Surrogate-model predictions

{"formula": "wurtzite GaN", "case": "first-neighbour pair formed by the V_N defect and an extra Cl atom between lattice sites", "xc": "estimated HSE06", "binding energy (positive if they attract) (v_N(+1) + Cl_i(+1) → v_N–Cl_i(+2)) [eV]": 1.02}
{"formula": "silicon", "case": "Pd substituting for Si paired with a Pd_Si substitution", "xc": "estimated HSE06", "charge-neutral pair binding energy [eV]": 1.27}
{"formula": "bulk hexagonal BN", "case": "Re_B-Cr_i complex", "xc": "ML-HSE06", "pair binding energy at total charge -1 [eV]": 3.32}
{"formula": "4H-SiC", "sg": "P63mc", "case": "Cu on the Si site paired with O in place of one Si atom", "xc": "estimated HSE06", "binding energy for all-neutral constituents [eV]": 2.43}